ML-r2SCAN+rVV10 gives CeK<sub>4</sub>La<sub>3</sub>S<sub>8</sub> in R-3m a mean electron mass of 1.85 m_e. ML-r2SCAN gives B<sub>2</sub>CeHf<sub>3</sub>Se<sub>2</sub> in Imm2 a predicted band gap of 0.00 eV. ML-r2SCAN+rVV10 gives tetragonal RuO<sub>2</sub>(101)/rhombohedral GaGeTe(0001) (remark: this method failed a lab check) a work of separation of 0.38 J/m². ML-r2SCAN+rVV10 predicts that Hg<sub>5</sub>K<sub>3</sub>Na<sub>5</sub>Rb<sub>2</sub>Te<sub>10</sub> in P1 has a mean electron mass of 0.30 m_e.